In place of calculations or measurements, all entries below give a machine-learned model's estimate of what the named method would yield. Some random noise has been added.

[ML-predicted r2SCAN+rVV10] The separation energy per unit area (after relaxation, impurity kept on the side that minimizes the energy) for an overlayer of Cu(001) on FeSi-type CoSi(110) with 9.2e14 Cl atoms per square centimetre at the buried interface (remark: this method has passed no lab check, and failed one on pairs that react) is 1.0 J/m2.
The ML-predicted r2SCAN+rVV10 number for the work of separation of Sn-ended 211 MAX-type Zr2SnC(0001) coated with Cr(110), with 0.69 ML of B at the boundary (remark: this method has passed no lab check, and failed one on pairs that react) is 1.9 J/m².
With ML-predicted r2SCAN, the relaxed adhesion energy (work per area to split the interface, minimized over which surface keeps the impurity) for the TiN(001)/Hf-ended SrHfO3(101) (orthorhombic perovskite structure) interface after the addition of a sheet density of 1.2e15 C atoms per cm² (remark: not checked against measurements) is 0.6 J/m2.
Note on Nb(110) on TiO2-ended cubic perovskite-type BaTiO3(001) with 5.3 atoms/nm² of B trapped beneath the film (remark: this method failed a lab check: a work of adhesion's change between two substrates): impurity-modified work of separation with ML-predicted r2SCAN+rVV10 is 2.7 J/m2.
